Machine-learning estimates, not calculations

Task: estimate the ML-predicted r2SCAN result for the interstitial Br atom carrying total charge +1 in WS2 (bulk 2H).
Answer: rate-limiting migration barrier 0.73 eV

Q: What does ML-r2SCAN give for Ni(i) with charge +1 in InP (space group F-43m) (zinc-blende)?
A: The migration barrier is 0.54 eV.

Q: What does ML-estimated HSE06 give for the interstitial Cd atom carrying total charge +2 in MgO (rock-salt)?
A: The diffusion barrier is 0.95 eV.

Q: What does ML-predicted r2SCAN give for interstitial Sc carrying total charge +3 in SnO2 (space group P42/mnm) (rutile)?
A: The migration barrier is 0.47 eV.

Task: estimate the ML-predicted r2SCAN result for Lu_i in the +3 charge state in Y3Al5O12 (space group Ia-3d) (garnet).
Answer: migration barrier 1.39 eV

Task: estimate the surrogate HSE06 result for vacancy-assisted H on Si sites (with V_Si) in the -2 charge state in SiC (4H).
Answer: hopping barrier for long-range diffusion 4.49 eV

Task: estimate the ML-predicted r2SCAN result for Re migration by the interstitial mechanism in ZrO2 (space group P21/c) (monoclinic, charge +1).
Answer: migration energy 3.15 eV

Q: What does ML-HSE06 give for P_i in the +1 charge state in AlAs (space group F-43m) (zinc-blende)?
A: The rate-limiting migration barrier is 0.96 eV.

Task: estimate the ML-estimated r2SCAN result for W atom at an interstitial site with charge +1 in Al2O3 (corundum).
Answer: migration energy 2.9 eV

Task: estimate the ML-r2SCAN result for Hf_Be + V_Be complex in charge state 0 in wurtzite BeO.
Answer: hopping barrier for long-range diffusion 2.49 eV

Q: What does ML-predicted HSE06 give for B migration by the interstitial mechanism in C (space group Fd-3m) (diamond-cubic, charge +3)?
A: The migration barrier is 1.32 eV.

Task: estimate the ML-estimated r2SCAN result for interstitial La atoms in the +3 charge state in rutile GeO2.
Answer: activation energy for migration 2.02 eV

Q: What does ML-predicted HSE06 give for the +2 state of the interstitial Ba atom in BN (zinc-blende)?
A: The rate-limiting migration barrier is 2.71 eV.

Task: estimate the ML-HSE06 result for the Ta_La–V_La complex carrying total charge -3 in hexagonal La2O3.
Answer: rate-limiting migration barrier 1.83 eV

Q: What does estimated r2SCAN give for the interstitial Hf atom in the 0 charge state in Si3N4 (β-phase)?
A: The hopping barrier for long-range diffusion is 0.7 eV.

Task: estimate the surrogate r2SCAN result for substitutional P on the Ni sublattice diffusing with a Ni vacancy in Ni (fcc).
Answer: energy barrier for diffusion (excluding formation) 1.18 eV

Q: What does estimated r2SCAN give for the +3 state of Mn(i) in rhombohedral LaAlO3?
A: The migration enthalpy is 1.56 eV.

Task: estimate the ML-predicted r2SCAN result for vacancy-mediated In_Si (V_Si partner) in CoSi2 (space group Fm-3m) (fluorite-type).
Answer: migration energy 2.17 eV

Q: What does ML-predicted DFT (r2SCAN) give for interstitial vanadium diffusion in zircon-type ZrSiO4 (q=+2)?
A: The migration barrier is 0.55 eV.

Q: What does estimated HSE06 give for diffusing Ge interstitials, q = +2 in ZnTe (zinc-blende)?
A: The migration enthalpy is 1.09 eV.

Task: estimate the ML-predicted r2SCAN result for Si(C) diffusing via V(C) in TaC (rock-salt).
Answer: migration barrier 3.97 eV

Q: What does ML-predicted HSE06 give for Y_Ga + V_Ga complex, q = -3 in GaP (zinc-blende)?
A: The rate-limiting migration barrier is 2.4 eV.

Q: What does ML-predicted r2SCAN give for vacancy-mediated tantalum diffusion in GaAs (space group F-43m) (zinc-blende, on Ga's site, paired with a vacancy of Ga, charge -1)?
A: The hopping barrier for long-range diffusion is 2.01 eV.

Task: estimate the estimated r2SCAN result for Fe_i [+3] in In0.5Ga0.5As, with In and Ga in alternate (001) planes (the real alloy is mostly random).
Answer: migration enthalpy 0.82 eV